## RhIr(100) (#141)
an ML model of the study of adsorption in HSE06+D4 (starting from r2SCAN's structures) results
adsorption energy E_ads of CO calculated using HSE06 with the D4 dispersion correction: -2.48 eV

## Pd₃S₂(112̄3) (#155)
ML-r2SCAN results
ΔE_H* (r2SCAN): -0.05 eV